Estimates from a network trained on simulations for materials that may not exist.

We ran ML-r²SCAN with HSE06 band edges on ScNi2Ga deposited on 6H-SiC(0001) (remark: this method failed a lab check) and found that its barrier height Φ_Bp is 1.99 eV.

We ran ML-r²SCAN+rVV10 on Cu2HgAsTe4 in Cc and found that its m_e* (DOS) is 0.84 mₑ.

We ran ML-r²SCAN+rVV10 on Y4MnS4N9 in P-1 and found that its V/N is 13.9 Å^3/atom.

When Fe2UO6 in P-31m is calculated with ML-r²SCAN+U, the total magnetic moment per atom is 0.000 Bohr magnetons per atom.

We ran ML-r2SCAN on ordered Ba0.5Sr1.5Ge7O16 in C2/m and found that its elastic constant C13 is 68 GPa.

We ran ML-r²SCAN and HSE06 on Ba8RhBi2O14 in C2 and found that its IR intensity of the most intense mode is 2190 km/mol.

We ran ML-r²SCAN+rVV10 on La8GeAs5 in Cm and found that its interband ε_2 averaged over 800–2500 nm is 15.9.

When P6/mmm NbB2(10-11) on Pnna GeAsSe(001) is calculated with ML-r²SCAN+rVV10, the d_min (film–substrate) is 2.25 Å.